Machine-learning estimates for real and hypothetical materials

amorphous Al₂O₃ with an Os₃Mg overlayer, with 7 O/nm² at the interface by ML-r2SCAN meta-GGA (remark: a learned potential made the glass) => unrelaxed work of separation 2.63 J/m²
largely disordered Ca3Cr on amorphous Al2O3 with 7 O/nm² between them by ML-r2SCAN meta-GGA (remark: a learned potential made the glass) => unrelaxed work of separation 2.52 J/m²
amorphous ZrO₂ with an AlGa overlayer, with 4.5 O/nm² at the interface by ML-r2SCAN meta-GGA (remark: a learned potential made the glass) => unrelaxed work of separation 3.32 J/m²
amorphous Al₂O₃ with a MgPt overlayer, with 7 O/nm² at the interface by ML-r2SCAN meta-GGA (remark: a learned potential made the glass) => unrelaxed work of separation 3.29 J/m²
amorphous Al₂O₃ with a largely disordered HfRu overlayer by ML-r2SCAN meta-GGA (remark: a learned potential made the glass) => unrelaxed work of separation 3.81 J/m²
amorphous HfO₂ with a crystalline Ru₃Rh overlayer, with 4.5 O/nm² at the interface by ML-r2SCAN meta-GGA (remark: a learned potential made the glass) => unrelaxed work of separation 1.73 J/m²
amorphous HfSiO₄ with a La₃Si overlayer by ML-r2SCAN meta-GGA (remark: a learned potential made the glass) => unrelaxed work of separation 2.66 J/m²
amorphous Al₂O₃ with a crystalline Zr₃Tl overlayer, with 2 O/nm² at the interface by ML-r2SCAN meta-GGA (remark: a learned potential made the glass) => unrelaxed work of separation 3.05 J/m²
amorphous Al₂O₃ with a Ru₃Zr overlayer by ML-r2SCAN meta-GGA (remark: a learned potential made the glass) => unrelaxed work of separation 2.49 J/m²
HfOs on amorphous ZrO2 by ML-r2SCAN meta-GGA (remark: a learned potential made the glass) => unrelaxed work of separation 4.08 J/m²
crystalline Nb3TaN4 on amorphous Al2O3 by ML-r2SCAN meta-GGA (remark: a learned potential made the glass) => unrelaxed work of separation 0.96 J/m²
crystalline TaW on amorphous Al2O3 with 2 O/nm² between them by ML-r2SCAN meta-GGA (remark: a learned potential made the glass) => unrelaxed work of separation 2.45 J/m²
amorphous ZrO₂ with a PtY overlayer by ML-r2SCAN meta-GGA (remark: a learned potential made the glass) => unrelaxed work of separation 3.14 J/m²
amorphous ZrO₂ with a largely disordered LaNb overlayer by ML-r2SCAN meta-GGA (remark: a learned potential made the glass) => unrelaxed work of separation 4.09 J/m²
amorphous Al₂O₃ with a Sr₃Ru overlayer by ML-r2SCAN meta-GGA (remark: a learned potential made the glass) => unrelaxed work of separation 2.28 J/m²
crystalline Nb3W on amorphous Al2O3 with 4.5 O/nm² between them by ML-r2SCAN meta-GGA (remark: a learned potential made the glass) => unrelaxed work of separation 2.31 J/m²
amorphous ZrO₂ with a Bi₃Nb overlayer, with 4.5 O/nm² at the interface by ML-r2SCAN meta-GGA (remark: a learned potential made the glass) => unrelaxed work of separation 2.15 J/m²
amorphous ZrO₂ with a crystalline NbVC₂ overlayer by ML-r2SCAN meta-GGA (remark: a learned potential made the glass) => unrelaxed work of separation 1.51 J/m²
amorphous HfSiO₄ with a crystalline Pd₃TiC₄ overlayer, with 2 O/nm² at the interface by ML-r2SCAN meta-GGA (remark: a learned potential made the glass) => unrelaxed work of separation 1.70 J/m²
crystalline W3AlC4 on amorphous Al2O3 by ML-r2SCAN meta-GGA (remark: a learned potential made the glass) => unrelaxed work of separation 1.39 J/m²
amorphous HfSiO₄ with a crystalline HfNbN₂ overlayer by ML-r2SCAN meta-GGA (remark: a learned potential made the glass) => unrelaxed work of separation 0.69 J/m²
CrTc on amorphous Al2O3 by ML-r2SCAN meta-GGA (remark: a learned potential made the glass) => unrelaxed work of separation 2.37 J/m²
amorphous Al₂O₃ with a largely disordered Ag₃Ru overlayer, with 2 O/nm² at the interface by ML-r2SCAN meta-GGA (remark: a learned potential made the glass) => unrelaxed work of separation 1.75 J/m²
AgHf on amorphous Al2O3 by ML-r2SCAN meta-GGA (remark: a learned potential made the glass) => unrelaxed work of separation 1.52 J/m²